{"formula": "AlCrMn", "sg": "P-62m", "xc": "ML-DFT-r2SCAN", "states at Fermi level [per eV per atom]": 0.473}
{"formula": "Sr3TiRuO7", "sg": "I4mm", "xc": "ML-DFT-r2SCAN", "cohesive energy [eV/atom]": 5.85}
{"formula": "Y5Ir2Bi", "sg": "I4/mcm", "xc": "ML-DFT-r2SCAN", "elastic constant (C66) [GPa]": 24.9}
{"formula": "La4GeSe2SO5", "sg": "P63/mmc", "xc": "ML-r2SCAN+rVV10", "minimum lattice thermal conductivity [W/(m K)]": 0.783}